ML estimates for real and hypothetical materials (not calculations)

HgBaF6 in P-1, No. 2 by ML-r2SCAN => θ_D 223 K
SrCaFe2Si4O12 in Pmma by ML-r2SCAN+U => θ_D 522 K